## Ga<sub>6</sub>Ag<sub>6</sub>Au<sub>4</sub>Se<sub>3</sub>S<sub>11</sub> (#5), vacancy on the Se sublattice
ML-HSE06 results
remark: further charges may be stable
acceptor ionization energy (0/-1): 1.45 eV

## Mg<sub>6</sub>TiO<sub>8</sub> (#225), N substituting for O
ML-r²SCAN with HSE06 band edges results
remark: further charges may be stable
acceptor ionization energy (0/-1): 2.22 eV

## Zr<sub>3</sub>SiO<sub>8</sub> (#121), vanadium substituting for Zr
ML-DD-RSH-CAM results
remark: further charges may be stable
acceptor ionization energy (0/-1): 2.80 eV

## GaF<sub>3</sub> (#129), vacancy on the F sublattice
ML-DD-RSH-CAM results
remark: further charges may be stable
acceptor ionization energy (0/-1): 8.86 eV

## Ge<sub>2</sub>N<sub>2</sub>O (#36), vacancy on the O sublattice
ML-PBE0 results
remark: further charges may be stable
acceptor ionization energy (0/-1): 4.75 eV

## MgGd<sub>2</sub>O<sub>4</sub> (#227), antisite Gd on the Mg sublattice
ML-HSE06 results
remark: further charges may be stable
acceptor ionization energy (0/-1): 5.13 eV

## ZnSnP2 (I-42d), Al on Sn's site
ML-r²SCAN with HSE06 band edges results
remark: further charges may be stable
acceptor ionization energy (0/-1): 0.02 eV

## CaAs<sub>2</sub>O<sub>6</sub> (#162), Si substituting for As
ML-r²SCAN with HSE06 band edges results
remark: further charges may be stable
acceptor ionization energy (0/-1): 1.90 eV

## KAl(SO<sub>4</sub>)<sub>2</sub> (#12), antisite Al on the K sublattice
ML-r²SCAN with HSE06 band edges results
remark: further charges may be stable
acceptor ionization energy (0/-1): 6.11 eV

## Na<sub>2</sub>NpSe<sub>3</sub> (#12), vacancy on the Np sublattice
ML-r²SCAN+rVV10 with HSE06 band edges results
remark: further charges may be stable
acceptor ionization energy (0/-1): 0.98 eV

## Tl<sub>2</sub>SrS<sub>2</sub> (#166), vacancy on the Sr sublattice
ML-HSE06 results
remark: further charges may be stable
acceptor ionization energy (0/-1): 0.05 eV

## Ag<sub>2</sub>BeSiS<sub>4</sub> (#82), Li substituting for Be
ML-r²SCAN with HSE06 band edges results
remark: further charges may be stable
acceptor ionization energy (0/-1): 0.32 eV

## Cu<sub>2</sub>CaGeTe<sub>4</sub> (#121), antisite Cu on the Ca sublattice
ML-r²SCAN+rVV10 with HSE06 band edges results
remark: further charges may be stable
acceptor ionization energy (0/-1): 0.07 eV

## SiSe2 (P21/c), N on Se's site
ML-DD-RSH-CAM results
remark: further charges may be stable
acceptor ionization energy (0/-1): 1.17 eV

## Y<sub>2</sub>WO<sub>6</sub> (#136), N substituting for O
ML-HSE06 results
remark: further charges may be stable
acceptor ionization energy (0/-1): 1.50 eV

## WSeS (#187), N substituting for Se
ML-r²SCAN+rVV10 with HSE06 band edges results
remark: further charges may be stable
acceptor ionization energy (0/-1): 0.38 eV